{"formula": "Ru2CaSi2", "sg": "Fddd, orthorhombic", "xc": "ML-r2SCAN", "plasma frequency [eV]": 1.64}
{"formula": "AlIn2Mg", "sg": "P4mm, tetragonal", "xc": "ML-r2SCAN", "shear modulus [GPa]": 15.0}
{"formula": "GaZr2", "sg": "P63/mmc, hexagonal", "case": "Ga/Zr site exchange, charge: 0", "xc": "ML-r2SCAN", "energy to exchange two nearby atoms [eV]": 1.84}
{"formula": "Ni4Mg3La3Ba8", "sg": "I4/mmm, tetragonal", "xc": "ML-r2SCAN", "energy of formation [eV per atom]": -0.03}